# Predictions of a model fitted to DFT for known or invented materials (not simulated directly)

[ML-r2SCAN+rVV10 with HSE06 band edges] Cd4OS3 in Pmn21, #31, S antisite on the Cd site, growth conditions most conducive to defect formation (remark: further charges may be stable): defect formation energy E^f for a mid-gap Fermi level = 3.13 eV
[an ML model of the study of a defect (r2SCAN, against HSE06's band edges)] Ag3AsS4 in Pmn21, interstitial Cd (remark: further charges may be stable): ΔHf of the defect at EF = E_VBM + Eg/2 in its most favorable growth limit = 1.95 eV
[ML-r2SCAN with HSE06 band edges] FeS2Tl in C2/m, #12, Mn incorporated on the Fe sublattice, growth conditions most conducive to defect formation (remark: further charges may be stable): defect formation energy E^f for a mid-gap Fermi level = 0.45 eV
[ML-r2SCAN with HSE06 band edges] KNiO9P3 in P-6c2, #188, Ni antisite on the K site, growth conditions most conducive to defect formation (remark: further charges may be stable): defect formation energy E^f for a mid-gap Fermi level = 2.16 eV
[ML-r2SCAN with HSE06 band edges] MgBeSn2P4 in I-4, Li on Mg's site, in the growth that favours it most (remark: further charges may be stable): defect formation energy E^f for a mid-gap Fermi level = 0.60 eV
[ML-r2SCAN with HSE06 band edges] AgGaIn3Li3S20Zn12 in Cc, #9, Li vacancy defect, growth conditions most conducive to defect formation (remark: further charges may be stable): defect formation energy E^f for a mid-gap Fermi level = 0.26 eV
[ML-r2SCAN+rVV10 with HSE06 band edges] Bi2CsMg2Na in P21, #4, Cs vacancy defect, growth conditions most conducive to defect formation (remark: further charges may be stable): defect formation energy E^f for a mid-gap Fermi level = 0.44 eV
[ML-r2SCAN+rVV10 with HSE06 band edges] ordered Sr0.375Ca0.625Te in R-3m, #166, Ca vacancy defect, growth conditions most conducive to defect formation (remark: further charges may be stable): defect formation energy E^f for a mid-gap Fermi level = 0.81 eV
[ML-r2SCAN+rVV10 with HSE06 band edges] AlIn2Sb3 in I-4m2, #119, Mg incorporated on the Al sublattice, growth conditions most conducive to defect formation (remark: further charges may be stable): defect formation energy E^f for a mid-gap Fermi level = 0.12 eV
[an ML model of the study of a defect (r2SCAN, against HSE06's band edges, with one trapped carrier's self-interaction removed)] Ga3O6Y in C2/c, #15, interstitial H atom (remark: further charges may be stable): ΔHf of the defect at EF = E_VBM + Eg/2 in its most favorable growth limit = 0.07 eV
[ML-r2SCAN with HSE06 band edges] C16H13ClO2 in P1, #1, F incorporated on the O sublattice, growth conditions most conducive to defect formation (remark: further charges may be stable): defect formation energy E^f for a mid-gap Fermi level = 1.59 eV
[ML-r2SCAN+rVV10 with HSE06 band edges] CsCu2PS4 in Pmn21, #31, Cu self-interstitial, growth conditions most conducive to defect formation (remark: further charges may be stable): defect formation energy E^f for a mid-gap Fermi level = 1.70 eV
[ML-r2SCAN+rVV10 with HSE06 band edges] Cd4S2SeTe in I-42m, #121, interstitial H atom, growth conditions most conducive to defect formation (remark: further charges may be stable): defect formation energy E^f for a mid-gap Fermi level = 1.24 eV
[ML-r2SCAN+rVV10 with HSE06 band edges] CsS2Tm in R-3m, #166, F incorporated on the S sublattice, growth conditions most conducive to defect formation (remark: further charges may be stable): defect formation energy E^f for a mid-gap Fermi level = -0.31 eV
[an ML model of the study of a defect (r2SCAN, against HSE06's band edges)] zinc-blende boron nitride, Ir incorporated on the B sublattice (remark: further charges may be stable): ΔHf of the defect at EF = E_VBM + Eg/2 in its most favorable growth limit = 7.65 eV
[ML-r2SCAN+rVV10 with HSE06 band edges] ZnMgTe2 in Pmn21, Zn vacancy, in the growth that favours it most (remark: further charges may be stable): defect formation energy E^f for a mid-gap Fermi level = 0.68 eV